Machine-learning estimates, not calculations

marcasite-type NiSb2(010) grown on CrB-type TaB(010) by ML-predicted r2SCAN+rVV10 => work of separation 3.12 J/m²
cubic MgAu(110) grown on tetragonal W2B(001) by ML-predicted r2SCAN+rVV10 => work of separation 3.29 J/m²
half-Heusler ThNiSn(110) grown on orthorhombic Ca3GeO(121) by ML-predicted r2SCAN+rVV10 => work of separation 1.71 J/m²
Li(110) on a NiGe(210) substrate by ML-predicted r2SCAN+rVV10 (remark: this method has passed no lab check, and failed one on pairs that react) => work of separation 2.11 J/m²
inverse perovskite Ti3InN(100) grown on cubic BaSnO3(110) by ML-predicted r2SCAN+rVV10 (remark: this method failed a lab check: work of separation) => work of separation 3.42 J/m²
hexagonal Hf(10-11) grown on cubic RuAl(100) by ML-predicted r2SCAN+rVV10 => work of separation 6.7 J/m²
B1 MgO(100) grown on tetragonal CdSnAs2(110) by ML-predicted r2SCAN+rVV10 => work of separation 0.35 J/m²
orthorhombic CaTi2O4(010) grown on orthorhombic SrCaSn(100) by ML-predicted r2SCAN+rVV10 (remark: this method failed a lab check: work of separation) => work of separation 1.22 J/m²
Pm-3n V3Si(111) on Im-3m Li(110) by ML-predicted r2SCAN+rVV10 => work of separation 2.01 J/m²
tetragonal FePt(100) grown on cubic AlP(100) by ML-predicted r2SCAN+rVV10 (remark: this method failed a lab check: work of separation) => work of separation 2.49 J/m²
rhombohedral Ni3C(11-23) grown on rhombohedral CdCl2(0001) by ML-predicted r2SCAN+rVV10 (remark: this method failed a lab check: work of separation) => work of separation 0.42 J/m²
Pm-3n V3Sb(100) on R-3m CdCl2(0001) by ML-predicted r2SCAN+rVV10 (remark: this method failed a lab check: work of separation) => work of separation 0.58 J/m²
orthorhombic Ru4Si3(010) grown on fcc Cu(111) by ML-predicted r2SCAN+rVV10 => work of separation 3.52 J/m²
γ-Ni(110) grown on rhombohedral Ni3Se2(10-11) by ML-predicted r2SCAN+rVV10 => work of separation 2.47 J/m²
Aea2 Si2CN4(100) on I4/mmm Li2CN2(101) by ML-predicted r2SCAN+rVV10 => work of separation 1.43 J/m²
orthorhombic Ba3P4(010) grown on rhombohedral LaCuO2(01-12) by ML-predicted r2SCAN+rVV10 => work of separation 0.74 J/m²
tetragonal CuInSe2(101) grown on cubic TiNiSn(110) by ML-predicted r2SCAN+rVV10 => work of separation 1.9 J/m²
MgCu2-type YNi2(110) grown on orthorhombic LaInO3(100) by ML-predicted r2SCAN+rVV10 (remark: this method failed a lab check: work of separation) => work of separation 2.54 J/m²
hexagonal MgB2(10-11) grown on hexagonal Nb2GaC(0001) by ML-predicted r2SCAN+rVV10 => work of separation 4.16 J/m²
Pb(111) on an YB6(111) substrate by ML-predicted r2SCAN+rVV10 (remark: this method has passed no lab check, and failed one on pairs that react) => work of separation 0.73 J/m²
CuAu-type NbIr(101) grown on MAX-phase Zr2InN(0001) by ML-predicted r2SCAN+rVV10 => work of separation 4.67 J/m²
tetragonal CrO2(110) grown on triclinic Nb2Se9(010) by ML-predicted r2SCAN+rVV10 (remark: this method failed a lab check: work of separation) => work of separation 1 J/m²
Fm-3m SrTe(100) on Pnma MoO3(100) by ML-predicted r2SCAN+rVV10 => work of separation 0.48 J/m²
corundum-type Cr2O3(0001) grown on tetragonal LiOH(001) by ML-predicted r2SCAN+rVV10 => work of separation 0.97 J/m²
P6/mmm MgB2(10-11) on F-43m GaSb(111)A by ML-predicted r2SCAN+rVV10 (remark: this method failed a lab check: work of separation) => work of separation 1.3 J/m²
Im-3m Na(100) on I4/mcm Co2B(110) by ML-predicted r2SCAN+rVV10 => work of separation 1.82 J/m²
tetragonal Pt2Si(100) grown on tetragonal AlGaAs2(100) [zincblende (110)] by ML-predicted r2SCAN+rVV10 (remark: this method failed a lab check: work of separation) => work of separation 1.96 J/m²
R-3m HgIn(11-20) on Fd-3m Fe3O4(100) by ML-predicted r2SCAN+rVV10 => work of separation 1.06 J/m²
Sn(100) on a NiSi2(110) substrate by ML-predicted r2SCAN+rVV10 (remark: this method has passed no lab check, and failed one on pairs that react) => work of separation 1.29 J/m²
P63/mmc Tm(10-11) on P-62m CaAgAs(10-10) by ML-predicted r2SCAN+rVV10 (remark: this method failed a lab check: work of separation) => work of separation 2.52 J/m²
pyrite-type PdSb2(100) grown on cubic TiW(100) [bcc (100)] by ML-predicted r2SCAN+rVV10 => work of separation 2.89 J/m²
P63/mmc Er(0001) on P4/mmm FeNi(100) by ML-predicted r2SCAN+rVV10 => work of separation 3.9 J/m²